Q: What does ML-DFT (r2SCAN) give for In2IrSm in No. 63?
A: The electrical resistivity at 300 K is 35.4 uOhm cm.

Q: What does ML-DFT (r2SCAN) give for a (011) slab of NTi2Zn in No. 63?
A: The work function Φ is 3.78 eV.

Task: estimate the ML-DFT (r2SCAN) result for As2O9Sr2Te in No. 2.
Answer: shear modulus of elasticity 28.0 GPa

Q: What does ML-r2SCAN+rVV10, without spin-orbit coupling, averaged at 300 K, over all directions give for C4H14CaN2O7 in No. 2?
A: The ⟨m_h*⟩ is 11.2 mₑ.

Task: estimate the ML-r2SCAN+U result for CeO12Sr4Tc3 in No. 166.
Answer: m_h* 3.2 mₑ

Q: What does ML-r2SCAN+rVV10 with HSE06 band edges give for CdTe (110) on CaSe (100), coincidence cell 2?
A: The E_v(CdTe) - E_v(CaSe) is 0.36 eV.

Task: estimate the ML model of a learned potential result for amorphous Si91Y9 oxynitride with 32% N.
Answer: ρ_mass 2.80 g cm⁻³

Q: What does ML-r2SCAN+rVV10 with HSE06 band edges give for P4/mmm MnPt(001) on P42/mnm TiO2(100) (remark: this method failed a lab check)?
A: The φ_Bn is 0.51 eV.